ML-r2SCAN+rVV10 with HSE06 band edges gives ScN(100) (Fm$\bar{3}$m) on InSb(100) (F$\bar{4}$3m) a valence band lineup (ScN measured from InSb) of -0.81 eV.
ML-r2SCAN+rVV10 with HSE06 band edges predicts that Cu$_2$O(111) (Pn$\bar{3}$m) on TeO$_2$(101) (P4$_1$2$_1$2), lattice match 2 has a valence band lineup (Cu$_2$O measured from TeO$_2$) of 1.97 eV.
ML-r2SCAN+rVV10 with HSE06 band edges gives CaZnF$_4$(112) (I4$_1$/a) on PbTe(100) (Fm$\bar{3}$m), lattice match 2 a valence band lineup (CaZnF$_4$ measured from PbTe) of -5.23 eV.
ML-r2SCAN+rVV10 with HSE06 band edges gives ZnWO$_4$(010) (P2/c) on BeSiN$_2$(010) (Pna2$_1$) a valence band lineup (ZnWO$_4$ measured from BeSiN$_2$) of -1.67 eV.
ML-r2SCAN+rVV10 with HSE06 band edges gives GdInO$_3$(11$\bar{2}$0) (P6$_3$cm) on CdP$_2$(100) (Pna2$_1$) (remark: 4f levels left out) a valence band lineup (GdInO$_3$ measured from CdP$_2$) of -2.15 eV.
ML-r2SCAN+rVV10 with HSE06 band edges predicts that HfSe$_3$(001) (P2$_1$/m) on PbSb$_2$O$_6$(10$\bar{1}$2) (P$\bar{3}$1m) has a valence band lineup (HfSe$_3$ measured from PbSb$_2$O$_6$) of 1.33 eV.
ML-r2SCAN+rVV10 with HSE06 band edges predicts that MgAl$_2$O$_4$(100) (Fd$\bar{3}$m) on AlInP$_2$(100) (P$\bar{4}$m2) [zincblende (110)] has a valence band lineup (MgAl$_2$O$_4$ measured from AlInP$_2$) of -3.46 eV.
ML-r2SCAN+rVV10 with HSE06 band edges gives ZrO$_2$(111) (Fm$\bar{3}$m) on BaMoO$_4$(001) (I4$_1$/a) a valence band lineup (ZrO$_2$ measured from BaMoO$_4$) of 1.04 eV.
ML-r2SCAN+rVV10 with HSE06 band edges gives BaF$_2$(111) (Fm$\bar{3}$m) on CuInO$_2$(01$\bar{1}$2) (R$\bar{3}$m) a valence band lineup (BaF$_2$ measured from CuInO$_2$) of -4.38 eV.
ML-r2SCAN+rVV10 with HSE06 band edges gives BaSe(100) (Fm$\bar{3}$m) on BaGeF$_6$(10$\bar{1}$0) (R$\bar{3}$m), lattice match 2 a valence band lineup (BaSe measured from BaGeF$_6$) of 5.81 eV.
ML-r2SCAN+rVV10 with HSE06 band edges predicts that Fm-3m CaSe(100) on Fd-3m Ge(100), fit 2 has a valence band lineup (CaSe measured from Ge) of -1.92 eV.
ML-r2SCAN+rVV10 with HSE06 band edges gives Ag$_2$O$_3$(010) (Fdd2) on CaCN$_2$(01$\bar{1}$2) (R$\bar{3}$m) a valence band lineup (Ag$_2$O$_3$ measured from CaCN$_2$) of -0.71 eV.
ML-r2SCAN+rVV10 with HSE06 band edges predicts that AlWO$_4$(20$\bar{1}$) (C2/m) on WS$_2$(0001) (P6$_3$/mmc) has a valence band lineup (AlWO$_4$ measured from WS$_2$) of -1.92 eV.
ML-r2SCAN+rVV10 with HSE06 band edges predicts that InVO$_4$(011) (Cmcm) on HfO$_2$(111) (Fm$\bar{3}$m) has a valence band lineup (InVO$_4$ measured from HfO$_2$) of -0.84 eV.
ML-r2SCAN+rVV10 with HSE06 band edges predicts that ScAlN$_2$(010) (Pmc2$_1$) [wurtzite (10-10)] on LaAlO$_3$(10$\bar{1}$4) (R$\bar{3}$c), lattice match 2 has a valence band lineup (ScAlN$_2$ measured from LaAlO$_3$) of 2.26 eV.
ML-r2SCAN+rVV10 with HSE06 band edges predicts that P4/nmm PrOBr(001) on Fm-3m PbSe(110) (remark: 4f levels left out) has a valence band lineup (PrOBr measured from PbSe) of -3.07 eV.
ML-r2SCAN+rVV10 with HSE06 band edges predicts that MgSe(100) (Fm$\bar{3}$m) on BaS(100) (Fm$\bar{3}$m) has a valence band lineup (MgSe measured from BaS) of 0.68 eV.
ML-r2SCAN+rVV10 with HSE06 band edges predicts that WS$_2$(0001) (P6$_3$/mmc) on Sm$_2$O$_2$Se(01$\bar{1}$1) (P$\bar{3}$m1) (remark: 4f levels left out) has a valence band lineup (WS$_2$ measured from Sm$_2$O$_2$Se) of -0.16 eV.
ML-r2SCAN+rVV10 with HSE06 band edges gives GaSe(0001) (P$\bar{6}$m2) on SrCuAs(10$\bar{1}$0) (P6$_3$/mmc) a valence band lineup (GaSe measured from SrCuAs) of -1.73 eV.
ML-r2SCAN+rVV10 with HSE06 band edges predicts that SrMg$_2$As$_2$(0001) (P$\bar{3}$m1) on Li$_2$Se(111) (Fm$\bar{3}$m) has a valence band lineup (SrMg$_2$As$_2$ measured from Li$_2$Se) of 1.55 eV.
ML-r2SCAN+rVV10 with HSE06 band edges predicts that BaZrO$_3$(110) (Pm$\bar{3}$m) on MoS$_2$(0001) (P6$_3$/mmc) has a valence band lineup (BaZrO$_3$ measured from MoS$_2$) of -1.44 eV.
ML-r2SCAN+rVV10 with HSE06 band edges predicts that P2/c ZnWO4(010) on P-4m2 InGaAs2(100) [zincblende (110)] has a valence band lineup (ZnWO$_4$ measured from InGaAs$_2$) of -3.13 eV.
ML-r2SCAN+rVV10 with HSE06 band edges predicts that CaAl$_4$O$_7$(100) (C2/c) on CuGaS$_2$(110) (I$\bar{4}$2d) has a valence band lineup (CaAl$_4$O$_7$ measured from CuGaS$_2$) of -2.36 eV.
ML-r2SCAN+rVV10 with HSE06 band edges predicts that R-3 MgTiO3(01-12) on F-43m AlSb(110) has a valence band lineup (MgTiO$_3$ measured from AlSb) of -3.91 eV.
ML-r2SCAN+rVV10 with HSE06 band edges predicts that F-43m BP(110) on I-42d CuGaS2(101), fit 2 has a valence band lineup (BP measured from CuGaS$_2$) of 0.22 eV.
ML-r2SCAN+rVV10 with HSE06 band edges gives SrTe(100) (Fm$\bar{3}$m) on BaPdS$_2$(110) (Cmcm), lattice match 2 a valence band lineup (SrTe measured from BaPdS$_2$) of 0.21 eV.
ML-r2SCAN+rVV10 with HSE06 band edges gives BaHCl(001) (P4/nmm) on BAs(110) (F$\bar{4}$3m) a valence band lineup (BaHCl measured from BAs) of -1.09 eV.
ML-r2SCAN+rVV10 with HSE06 band edges predicts that Fm-3m CaF2(110) on P63/mmc Mg3BN3(10-10) has a valence band lineup (CaF$_2$ measured from Mg$_3$BN$_3$) of -5.13 eV.
ML-r2SCAN+rVV10 with HSE06 band edges gives CaTe(100) (Fm$\bar{3}$m) on ZnAl$_2$O$_4$(110) (Fd$\bar{3}$m) a valence band lineup (CaTe measured from ZnAl$_2$O$_4$) of 3.19 eV.
ML-r2SCAN+rVV10 with HSE06 band edges gives ZnTe(110) (F$\bar{4}$3m) on SrBiO$_3$(010) (P2$_1$/c) a valence band lineup (ZnTe measured from SrBiO$_3$) of 0.53 eV.
ML-r2SCAN+rVV10 with HSE06 band edges predicts that Fm-3m NaBr(110) on Pbam Ca2SnO4(010), fit 2 has a valence band lineup (NaBr measured from Ca$_2$SnO$_4$) of -0.05 eV.
ML-r2SCAN+rVV10 with HSE06 band edges predicts that SrMg$_2$Bi$_2$(10$\bar{1}$1) (P$\bar{3}$m1) on GaAs(110) (F$\bar{4}$3m) has a valence band lineup (SrMg$_2$Bi$_2$ measured from GaAs) of 0.92 eV.